{"formula": "Fm-3m ScS(100) on Pnma MoO3(100)", "xc": "ML-r2SCAN+rVV10", "shortest distance across [Å]": 1.95}
{"formula": "Ru(0001) on top of BaMg2P2(0001)", "xc": "ML-r2SCAN+rVV10", "shortest distance across [Å]": 2.48}
{"formula": "InGaSb2(100) [zincblende (110)] on top of YH2(111), fit 2", "xc": "ML-r2SCAN+rVV10", "shortest distance across [Å]": 2.67}
{"formula": "Au(111) on top of Mo3B2(100)", "xc": "ML-r2SCAN+rVV10", "shortest distance across [Å]": 2.27}
{"formula": "ZrMo2(111) on top of AlP(110)", "xc": "ML-r2SCAN+rVV10", "shortest distance across [Å]": 2.44}
{"formula": "β-W(111) on top of Pd7Se2(001)", "xc": "ML-r2SCAN+rVV10", "shortest distance across [Å]": 2.50}
{"formula": "Lu2WO6(001) on top of AlPO4(0001)", "xc": "ML-r2SCAN+rVV10", "shortest distance across [Å]": 1.72}
{"formula": "In(110) on top of WC(10-10)", "xc": "ML-r2SCAN+rVV10", "shortest distance across [Å]": 2.30}
{"formula": "NiAs(10-10) on top of Ti(0001)", "xc": "ML-r2SCAN+rVV10", "shortest distance across [Å]": 2.47}
{"formula": "Pm-3n V3Sb(100) on P63/mmc AlTi4N3(0001)", "xc": "ML-r2SCAN+rVV10", "shortest distance across [Å]": 2.44}
{"formula": "F-43m InP(111)B on Ia-3 Sc2O3(100)", "xc": "ML-r2SCAN+rVV10", "shortest distance across [Å]": 2.03}
{"formula": "Pm-3m LiTl(110) on Pn-3m Cu2O(111)", "xc": "ML-r2SCAN+rVV10", "shortest distance across [Å]": 1.88}
{"formula": "c-BN(100) on top of PdHg(111)", "xc": "ML-r2SCAN+rVV10", "shortest distance across [Å]": 2.06}
{"formula": "BeSe(110) on top of Ti2O3(0001)", "xc": "ML-r2SCAN+rVV10", "shortest distance across [Å]": 1.97}
{"formula": "cubic GeTe(100) on top of AlAs(100)", "xc": "ML-r2SCAN+rVV10", "shortest distance across [Å]": 2.52}
{"formula": "F-43m CdSe(110) on Pnnm RuSb2(110)", "xc": "ML-r2SCAN+rVV10", "shortest distance across [Å]": 2.68}
{"formula": "Nb(110) on top of Ge3N4(10-10)", "xc": "ML-r2SCAN+rVV10", "shortest distance across [Å]": 2.05}
{"formula": "Ag(110) on top of trigonal SiO2(10-10)", "xc": "ML-r2SCAN+rVV10", "shortest distance across [Å]": 2.16}
{"formula": "P-4m2 AlInAs2(100) [zincblende (110)] on P63mc AlN(11-20)", "xc": "ML-r2SCAN+rVV10", "shortest distance across [Å]": 1.87}
{"formula": "hexagonal BN(0001) on top of SrY2O4(001)", "xc": "ML-r2SCAN+rVV10", "shortest distance across [Å]": 1.93}
{"formula": "MgB7(011) on top of WC(10-10)", "xc": "ML-r2SCAN+rVV10", "shortest distance across [Å]": 1.57}
{"formula": "CaF2(110) on top of CaMg2Bi2(0001)", "xc": "ML-r2SCAN+rVV10", "shortest distance across [Å]": 1.97}
{"formula": "Fddd TiSi2(111) on P42/mnm TiO2(110)", "xc": "ML-r2SCAN+rVV10", "shortest distance across [Å]": 1.67}
{"formula": "Si(110) on top of LiC(011)", "xc": "ML-r2SCAN+rVV10", "shortest distance across [Å]": 1.86}
{"formula": "SiC(110) (F-43m) on top of SbI3(0001)", "xc": "ML-r2SCAN+rVV10", "shortest distance across [Å]": 2.36}
{"formula": "Ta5Ge3(110) on top of WC(10-10)", "xc": "ML-r2SCAN+rVV10", "shortest distance across [Å]": 2.03}
{"formula": "BeO(10-10) on top of BaPd(010)", "xc": "ML-r2SCAN+rVV10", "shortest distance across [Å]": 2.67}
{"formula": "rhombohedral CuAlO2(01-12) on top of SrP(10-10)", "xc": "ML-r2SCAN+rVV10", "shortest distance across [Å]": 2.41}
{"formula": "Pm-3m HoRh(110) on F-43m BN(110)", "xc": "ML-r2SCAN+rVV10", "shortest distance across [Å]": 2.14}
{"formula": "I4/mmm Mn2Au(110) on C2/c Ba2ZnO3(001)", "xc": "ML-r2SCAN+rVV10", "shortest distance across [Å]": 1.94}
{"formula": "TiSb2(101) on top of Ga2AsP(100) [zincblende (110)], fit 2", "xc": "ML-r2SCAN+rVV10", "shortest distance across [Å]": 2.49}
{"formula": "Ag3PO4(110) on top of MnPd(110)", "xc": "ML-r2SCAN+rVV10", "shortest distance across [Å]": 2.02}